Machine-learning estimates, not calculations

film of RbLaSe2(0001) on ε-GaSe(0001); ML-predicted r2SCAN+rVV10; separation work 0.16 J/m^2
film of Nb(110) on Mg2SiO4(010); ML-predicted r2SCAN+rVV10 (remark: this method failed a lab check: work of separation); separation work 1.58 J/m^2
film of CoSn2(100) on Cu3Sn(001); ML-predicted r2SCAN+rVV10; separation work 1.45 J/m^2
film of SiO2(100) (P41212) on MnF2(110); ML-predicted r2SCAN+rVV10; separation work 1.94 J/m^2
film of Ti(0001) on VTc(111); ML-predicted r2SCAN+rVV10; separation work 5.32 J/m^2
film of CaAg(001) on Pa(101); ML-predicted r2SCAN+rVV10; separation work 2.04 J/m^2
NiAl(110) on Al2SiO5(001); ML-predicted r2SCAN+rVV10 (remark: this method failed a lab check: a work of adhesion's change between two substrates); ideal work of separation (W_sep) 1.06 J/m^2
Cmcm Zr3AlN(001) on P63/mmc Zr(0001); ML-predicted r2SCAN+rVV10; separation work 3.61 J/m^2
film of SrMg2As2(0001) on Sm2O2S(01-11); ML-predicted r2SCAN+rVV10; separation work 0.82 J/m^2
film of TiO2(101) (I41/amd) on YNbO4(010); ML-predicted r2SCAN+rVV10; separation work 0.64 J/m^2
film of YZn(100) on K(100); ML-predicted r2SCAN+rVV10; separation work 0.88 J/m^2
R-3m PtCoO2(0001) on Fd-3m Gd2Ti2O7(100); ML-predicted r2SCAN+rVV10 (remark: this method failed a lab check: work of separation); separation work 1.82 J/m^2
film of Pt(110) on LaRu2(100); ML-predicted r2SCAN+rVV10; separation work 4.8 J/m^2
film of Tl(0001) on hexagonal CdS(10-10); ML-predicted r2SCAN+rVV10 (remark: this method failed a lab check: work of separation); separation work 0.54 J/m^2
film of CaHI(001) on ThO2(111); ML-predicted r2SCAN+rVV10; separation work 0.29 J/m^2
film of Ni3C(10-14) on δ-NbN(100); ML-predicted r2SCAN+rVV10; separation work 3.14 J/m^2